Machine-learning estimates, not calculations

surrogate r²SCAN+rVV10 run on WSi2(110)/Au(110) stack finished: work of separation = 2.71 J/m²
surrogate r²SCAN+rVV10 run on Cu3Al(100)/CaI2(0001) stack (remark: this method failed a lab check: work of separation) finished: work of separation = 0.24 J/m²
surrogate r²SCAN+rVV10 run on Hf3Ge(100)/SrRuO3(010) stack finished: work of separation = 5.28 J/m²
surrogate r²SCAN+rVV10 run on LuMg(100)/WC(10-10) stack finished: work of separation = 4.2 J/m²
surrogate r²SCAN+rVV10 run on Nb5Te4(100)/ferroelectric orthorhombic HfO2(100) stack (remark: this method failed a lab check: work of separation) finished: work of separation = 0.61 J/m²
surrogate r²SCAN+rVV10 run on Hf(10-10)/TiPtSn(100) stack (remark: this method failed a lab check: work of separation) finished: work of separation = 3.39 J/m²
surrogate r²SCAN+rVV10 run on Na2PtO2(001)/BaTe3(100) stack finished: work of separation = 0.37 J/m²
surrogate r²SCAN+rVV10 run on I4/mmm OsAl2(001) on P4/nmm AcOCl(001) finished: work of separation = 0.58 J/m²
surrogate r²SCAN+rVV10 run on P63/mmc MoSe2(0001) on Pnma SrGd2O4(100) finished: work of separation = 0.44 J/m²
surrogate r²SCAN+rVV10 run on Fddd TiGe2(010) on Fm-3m Ag(100) finished: work of separation = 1.76 J/m²
surrogate r²SCAN+rVV10 run on Zr3GeO8(103)/CaCN2(11-20) stack finished: work of separation = 1.27 J/m²
surrogate r²SCAN+rVV10 run on HfMo2(111)/Ti(10-11) stack finished: work of separation = 5.64 J/m²
surrogate r²SCAN+rVV10 run on La2Zr2O7(110)/MgS(100) stack finished: work of separation = 0.87 J/m²
surrogate r²SCAN+rVV10 run on HfB2(10-11)/BaPdS2(110) stack (remark: this method failed a lab check: work of separation) finished: work of separation = 1.43 J/m²
surrogate r²SCAN+rVV10 run on I-4 Cu2ZnSnS4(100) on I-42m Ag2ZnSnS4(001) finished: work of separation = 0.48 J/m²
surrogate r²SCAN+rVV10 run on FeAl6(100)/TiC(100) stack finished: work of separation = 2.59 J/m²
surrogate r²SCAN+rVV10 run on Ca(111)/Ta2C(0001) interface (remark: this method has passed no lab check, and failed one on pairs that react) finished: work of separation = 2.24 J/m²
surrogate r²SCAN+rVV10 run on NdTe(100)/ZnSe2(100) stack (remark: this method failed a lab check: work of separation) finished: work of separation = 1.44 J/m²
surrogate r²SCAN+rVV10 run on MgPd(110)/Cr3C(011) stack finished: work of separation = 3.54 J/m²
surrogate r²SCAN+rVV10 run on Ta(100)/Pd3S(111) stack finished: work of separation = 5.16 J/m²
surrogate r²SCAN+rVV10 run on Pd3S(001)/TiSi2(001) (Fddd) stack finished: work of separation = 3.16 J/m²
surrogate r²SCAN+rVV10 run on Nd2O3(01-11)/HgF2(111) stack finished: work of separation = 2.12 J/m²
surrogate r²SCAN+rVV10 run on IrSi(010)/Ba4Ta2O9(0001) stack (remark: this method failed a lab check: work of separation) finished: work of separation = 0.61 J/m²
surrogate r²SCAN+rVV10 run on RuB2(001)/YTaO4(010) stack (remark: this method failed a lab check: work of separation) finished: work of separation = 1.23 J/m²
surrogate r²SCAN+rVV10 run on TaSe3(10-2)/TaAs(001) stack finished: work of separation = 2.44 J/m²
surrogate r²SCAN+rVV10 run on Fe4N(110)/LaCuO3(01-12) stack finished: work of separation = 5.17 J/m²
surrogate r²SCAN+rVV10 run on LuPd(110)/Ti(10-11) stack finished: work of separation = 3.04 J/m²
surrogate r²SCAN+rVV10 run on YSi(111)/Cu(100) stack finished: work of separation = 2.45 J/m²
surrogate r²SCAN+rVV10 run on Zr5Si3(0001)/Ag2BaSnS4(100) stack (remark: this method failed a lab check: work of separation) finished: work of separation = 2.46 J/m²
surrogate r²SCAN+rVV10 run on Co2MnSi(110)/NbGa3(001) stack finished: work of separation = 3.59 J/m²
surrogate r²SCAN+rVV10 run on ThRh3(100)/hexagonal NbN(10-12) stack finished: work of separation = 5.35 J/m²
surrogate r²SCAN+rVV10 run on Fm-3m ScSe(100) on Fm-3m Au(100) finished: work of separation = 1.85 J/m²